ML estimates for real and hypothetical materials (not first-principles results)

Pt2Hf3 (space group P63/mmc), (10-10) surface; ML-r²SCAN; isotropic part of the surface stress tensor (positive for tension): 1.71 N/m
Al2 Pt3 Sr1(11-21) surface (space group No. 191); ML-r²SCAN; isotropic part of the surface stress tensor (positive for tension): 1.71 N/m
Ba1 Bi2(001) surface (space group No. 63); ML-r2SCAN+rVV10; isotropic part of the surface stress tensor (positive for tension): 0.41 N/m
Mn3Li4 (space group Immm), (114) surface; ML-r²SCAN; isotropic part of the surface stress tensor (positive for tension): 0.31 N/m
Ga1 N1 Nb3(130) surface (space group No. 63); ML-r²SCAN; isotropic part of the surface stress tensor (positive for tension): 2.81 N/m
I1 Nb2(10-10) surface (space group No. 162); ML-r²SCAN; isotropic part of the surface stress tensor (positive for tension): -0.04 N/m
Ni1 Pd1 Rh4 Si2 Sn2(111) surface (space group No. 9); ML-r²SCAN; isotropic part of the surface stress tensor (positive for tension): 2.32 N/m
Ag1 Cd4 V1(101) surface (space group No. 123); ML-r²SCAN; isotropic part of the surface stress tensor (positive for tension): 0.93 N/m